Surrogate-model predictions

Formula; System; Theory; Remark; Result
monoclinic HfO2; nearest-neighbor pair of interstitial N and N replacing an O atom; estimated HSE06; shallow levels aren't counted; +2/+1 level relative to the VBM 2.11 eV
4H-SiC; Cl at a C site next to Ti substituting for Si; ML-predicted HSE06; shallow levels aren't counted; +3/+2 thermodynamic level (from VBM) 1.33 eV